Surrogate-model predictions

- interface between Cd(0001) and rutile-type TiO₂(101): ML-estimated r2SCAN+rVV10 (remark: this method failed a lab check: a work of adhesion's change between two substrates) work of separation 0.58 J/m2
- P-31c Ti6O(10-10) on Pm-3m ErMg(110): ML-estimated r2SCAN+rVV10 work of separation 2.77 J/m2
- Pt₂Si(112)/VB(111) junction: ML-estimated r2SCAN+rVV10 work of separation 3.53 J/m2
- CuAu(110)/Ti(101̄1) junction: ML-estimated r2SCAN+rVV10 work of separation 4.02 J/m2
- As₂Te₃(001)/AlP(110) junction: ML-estimated r2SCAN+rVV10 work of separation 0.45 J/m2
- interface between Be(0001) and Mo-terminated Mo₃Si(001): ML-estimated r2SCAN+rVV10 (remark: this method has passed no lab check, and failed one on pairs that react) work of separation 3.26 J/m2
- Fm-3m TaC(100) on P6/mmm ZrB2(0001): ML-estimated r2SCAN+rVV10 work of separation 3.79 J/m2
- Mo₃Al₂C(110)/TaSi₂(101̄0) junction: ML-estimated r2SCAN+rVV10 work of separation 4.02 J/m2
- Ta₂AlC(0001)/As₂Te₃(201) junction: ML-estimated r2SCAN+rVV10 (remark: this method failed a lab check: work of separation) work of separation 3.15 J/m2
- Cs₂GeF₆(110)/RbCaF₃(110) junction: ML-estimated r2SCAN+rVV10 work of separation 0.42 J/m2
- Cd(0001) on VC(110) (rock salt structure): ML-estimated r2SCAN+rVV10 (remark: this method has passed no lab check, and failed one on pairs that react) work of separation 2.07 J/m2
- Co₂FeAl(100)/MgRh₂O₄(100) junction: ML-estimated r2SCAN+rVV10 (remark: this method failed a lab check: work of separation) work of separation 3.56 J/m2
- P6/mmm SrAg5(0001) on P4/nmm BaHfN2(001): ML-estimated r2SCAN+rVV10 (remark: this method failed a lab check: work of separation) work of separation 0.78 J/m2
- PtSn₂(111)/PdS₂(001) junction: ML-estimated r2SCAN+rVV10 (remark: this method failed a lab check: work of separation) work of separation 0.52 J/m2
- NaHoS₂(0001)/CsPbF₃(110) junction: ML-estimated r2SCAN+rVV10 work of separation 0.42 J/m2
- I-42d CaGeN2(001) on P63mc MgTe(11-20): ML-estimated r2SCAN+rVV10 work of separation 1.39 J/m2